Surrogate-model predictions

Crystal; Functional; Remark; W_sep [J m⁻²]
trigonal SnSe2 (0001) on top of cubic Si (100); ML-predicted r²SCAN+rVV10; -; 1.68
tetragonal Pb2ZrTiO6 (110) [perovskite (100)] on top of rhombohedral CuInO2 (01-12); ML-predicted r²SCAN+rVV10; -; 1.11
P63/mmc Ti(10-11) on P4bm Ba2TiSi2O8(100); ML-predicted r²SCAN+rVV10; this method failed a lab check: work of separation; 1.48
P-31m CaSb2O6(10-12) on I-42m Cu2ZnGeS4(001); ML-predicted r²SCAN+rVV10; -; 1
hexagonal CaAgAs (0001) on top of cubic PbSe (111); ML-predicted r²SCAN+rVV10; -; 0.95
orthorhombic Cu3Ge (100) on top of trigonal Zr5Te6 (10-11); ML-predicted r²SCAN+rVV10; -; 1.01
Pbcn AlTaO4(010) on Aea2 Si2CN4(100); ML-predicted r²SCAN+rVV10; -; 2.14
P3121 BaZnO2(01-12) on F-43m TiCoSb(110); ML-predicted r²SCAN+rVV10; -; 1.99
P63/mmc Hf(0001) on Pm-3m HoTl(110); ML-predicted r²SCAN+rVV10; -; 2.82
cubic V3Sb (111) on top of hexagonal TlInS2 (0001); ML-predicted r²SCAN+rVV10; this method failed a lab check: work of separation; 1.38
cubic VN (100) on top of hexagonal YB2 (10-10); ML-predicted r²SCAN+rVV10; -; 3.07
TaN (10-11) (P-6m2) on top of monoclinic CoGe (110); ML-predicted r²SCAN+rVV10; -; 4.04